Formula	Symmetry	Functional	Result
Ag2ZnSnTe2S2	Fmm2	ML-r²SCAN+rVV10	g(EF) 0.0181 per eV per atom
gallium(III) sulfide	P-3m1, #164	ML-r²SCAN+rVV10	electron effective mass me* along the c direction 0.87 m_0
MgCr₄Co₃Ni₉Rh₅	P4/mmm, #123	ML-r2SCAN meta-GGA	Pugh ratio (K/G) 1.90
MgBeTe₂Se₂	P2/m, #10	ML-r²SCAN+rVV10	volume-normalised absorption cross-section of a small spherical particle in water over 400–700 nm 20.6 μm²/μm³